Machine-learning estimates, not calculations

ML-estimated r2SCAN+rVV10 run on I4/mcm Co₂B (110) on top of P6₃/mmc MoTe₂ (0001) (remark: this method failed a lab check: work of separation) finished: work of separation per unit area = 1.65 J/m²
ML-estimated r2SCAN+rVV10 run on Pnma MoGe₂ (001) on top of P2₁/c SrBiO₃ (101̄) (remark: this method failed a lab check: work of separation) finished: work of separation per unit area = 2.86 J/m²
ML-estimated r2SCAN+rVV10 run on Pm3̄m LaMg (110) on top of R3̄c LaAlO₃ (112̄0) (remark: this method failed a lab check: work of separation) finished: work of separation per unit area = 2.32 J/m²
ML-estimated r2SCAN+rVV10 run on P6/mmm SrPd₅ (0001) on top of Pbcn Mo₂C (010) finished: work of separation per unit area = 4.1 J/m²
ML-estimated r2SCAN+rVV10 run on P2₁/m Ir₄Si₅ (001) on top of P6̄2m TaN (101̄0) finished: work of separation per unit area = 3.72 J/m²
ML-estimated r2SCAN+rVV10 run on I4/mmm VNi3(112) on R-3 BaSnF6(01-12) (remark: this method failed a lab check: work of separation) finished: work of separation per unit area = 0.79 J/m²
ML-estimated r2SCAN+rVV10 run on P6₃/mmc NiSb (101̄1) on top of P6̄m2 WC (101̄0) finished: work of separation per unit area = 3.2 J/m²
ML-estimated r2SCAN+rVV10 run on C2/m CuNbO₃ (110) on top of F4̄3m InSb (110) finished: work of separation per unit area = 0.65 J/m²
ML-estimated r2SCAN+rVV10 run on P4₂/nmc ZrO₂ (001) on top of Fm3̄m NaBr (100) finished: work of separation per unit area = 0.32 J/m²
ML-estimated r2SCAN+rVV10 run on P3̄m1 Ta₂C (0001) on top of Fdd2 PtF₄ (100) (remark: this method failed a lab check: work of separation) finished: work of separation per unit area = 6.69 J/m²
ML-estimated r2SCAN+rVV10 run on Pm-3m Ba3SnO(111) on Fm-3m Pt(111) finished: work of separation per unit area = 3.15 J/m²
ML-estimated r2SCAN+rVV10 run on Fd3̄m LuRh₂ (110) on top of Pnma Sr₃SiO (100) (remark: this method failed a lab check: work of separation) finished: work of separation per unit area = 2.31 J/m²
ML-estimated r2SCAN+rVV10 run on Cmcm YGe (001) on top of P6̄m2 ZrTe (101̄0) finished: work of separation per unit area = 0.95 J/m²
ML-estimated r2SCAN+rVV10 run on I4/mmm MoSi₂ (101) on top of Pm3̄m Ti₃InN (100) finished: work of separation per unit area = 3.42 J/m²
ML-estimated r2SCAN+rVV10 run on P6/mmm ThNi₂ (0001) on top of P6₃/mmc Ti₂InN (0001) finished: work of separation per unit area = 4.86 J/m²
ML-estimated r2SCAN+rVV10 run on La (111) on α-cristobalite-structured SiO₂ (111) (remark: this method failed a lab check: a work of adhesion's change between two substrates) finished: interface separation energy = 1.76 J/m²
ML-estimated r2SCAN+rVV10 run on Pm-3m NbIr3(110) on Fm-3m Co2MnSi(110) finished: work of separation per unit area = 5.17 J/m²
ML-estimated r2SCAN+rVV10 run on Pnma Ni₂Si (100) on top of Fm3̄m ZrO₂ (110) (remark: this method failed a lab check: work of separation) finished: work of separation per unit area = 1.88 J/m²
ML-estimated r2SCAN+rVV10 run on I4/mmm HfH₂ (101) on top of P3̄m1 BaMg₂Bi₂ (101̄1) (remark: this method failed a lab check: work of separation) finished: work of separation per unit area = 0.86 J/m²
ML-estimated r2SCAN+rVV10 run on Fm-3m Xe(111) on I-42d AgAlTe2(110) finished: work of separation per unit area = 0.17 J/m²
ML-estimated r2SCAN+rVV10 run on P6̄m2 TaN (101̄0) on top of P4₂/mnm V₈N (110) finished: work of separation per unit area = 3.99 J/m²
ML-estimated r2SCAN+rVV10 run on Pm3̄m CoAl (110) on top of R3̄m Bi (011̄2) finished: work of separation per unit area = 1.78 J/m²
ML-estimated r2SCAN+rVV10 run on P21/m HfS3(001) on C2/c SnNb2O6(100) finished: work of separation per unit area = 0.2 J/m²
ML-estimated r2SCAN+rVV10 run on Fm3̄m YH₂ (110) on top of P6/mmm HfB₂ (101̄1) finished: work of separation per unit area = 2.01 J/m²
ML-estimated r2SCAN+rVV10 run on Im-3m Mo(110) on Pnma ZrPtGe(100) finished: work of separation per unit area = 4.02 J/m²
ML-estimated r2SCAN+rVV10 run on P6₃/mmc Zr (101̄1) on top of P6₃/mmc LiO (101̄2) (remark: this method failed a lab check: work of separation) finished: work of separation per unit area = 8.92 J/m²
ML-estimated r2SCAN+rVV10 run on Cmmm Ta₅B₆ (010) on top of P2₁/c Ag₂SiS₃ (001) (remark: this method failed a lab check: work of separation) finished: work of separation per unit area = 1.38 J/m²
ML-estimated r2SCAN+rVV10 run on P6₃/mmc Ru (0001) on top of Pm3̄m ScF₃ (110) (remark: this method failed a lab check: work of separation) finished: work of separation per unit area = 0.51 J/m²
ML-estimated r2SCAN+rVV10 run on P21/m MoTe2(001) on Pm-3m MgAu(110) finished: work of separation per unit area = 0.76 J/m²
ML-estimated r2SCAN+rVV10 run on Fm3̄m TiC (100) on top of P4/mmm MnGa (001) finished: work of separation per unit area = 3.14 J/m²
ML-estimated r2SCAN+rVV10 run on Pm-3m PrHg(100) on I4/mmm OsAl2(001) (remark: this method failed a lab check: work of separation) finished: work of separation per unit area = 2.41 J/m²
ML-estimated r2SCAN+rVV10 run on Fm3̄m Ag (110) on top of Pm3̄m Ni₃Si (110) finished: work of separation per unit area = 3.2 J/m²